Properties predicted by machine learning for possibly hypothetical materials (not first-principles results):

Q: What does ML-DFT (r2SCAN) give for Li2O12SeTeV2 [P21/c]?
A: The ε_elec from r2SCAN is 4.41.

Task: estimate the ML-DFT (r2SCAN) result for S8SnZr6 [P2/m].
Answer: enthalpy of formation -1.64 eV per atom

Task: estimate the ML-r2SCAN+rVV10 result for LiBiHfS4 [Imma].
Answer: conduction-band effective mass 0.56 m_0

Task: estimate the ML-hybrid DFT (HSE06) result for BaBO2(OH) [P21/c].
Answer: estimated band gap 6.13 eV